## SrIr4O12 (Im-3m)
ML-r²SCAN+U results
energy of formation: -1.04 eV per atom

## Cu3P4S3Br3 (Pnma), Se_Br center
ML-DD-RSH-CAM results
remark: further charges may be stable
transition level above valence band (+1/0): 0.51 eV